Predictions of a model fitted to DFT (not simulated directly).

| Compound | Symmetry | Method | Estimated band gap E_g [eV] |
|---|---|---|---|
| Cu2Sr2Sb3 | C2/m, monoclinic | ML-HSE | 0.00 |